compound & symmetry & method & energy of formation [eV per atom] \\
\hline
La3GdO & P4/mmm & ML-PBEsol & -1.2 \\